crystal; space group; method; remark; result
In(101) deposited on CuAlO2(01−12); -; ML-r²SCAN+rVV10; this method failed a lab check; work of separation 0.68 J/m²
amorphous Hf0.62Ga0.31B0.07Ox; -; ML-r²SCAN; a learned potential made the glass; static dielectric constant 15.7
crystalline Zr3TiN4 on amorphous HfO2; -; ML-r²SCAN; "a learned potential made the glass; this method failed a lab check"; effective work function 3.45 eV
Cd3GeV4O16; No. 2; ML-r²SCAN+U; -; shear modulus 31.5 GPa
amorphous Co0.54Ta0.37Fe0.09; -; ML-r²SCAN; a learned potential made the glass; formation energy 0.04 eV/atom
amorphous Ta0.53Mg0.3Si0.17Ox; -; ML-r²SCAN+rVV10; a learned potential made the glass; formation energy -3.03 eV/atom
NiTeI; No. 63; ML-GGA-PBEsol; -; formation energy -0.18 eV per atom
cubic Sr3SnO(111) contact to cubic TiCoSb(110); -; ML-r²SCAN+rVV10 with HSE06 band edges; this method failed a lab check; electron barrier 0.68 eV
Mo5Si3/SiGe(110) interface; -; ML-r²SCAN; -; interface energy 1.49 J/m²
MgBaGe3; No. 107; ML-r²SCAN; -; bulk modulus 49.8 GPa
cubic Li2O(111) on top of rhombohedral KPrS2(0001); -; ML-r²SCAN+rVV10 with HSE06 band edges; 4f levels left out; valence offset (film less substrate) -1.23 eV
amorphous Sr77Se23 oxide; -; ML-r²SCAN; a learned potential made the glass; formation energy -2.60 eV/atom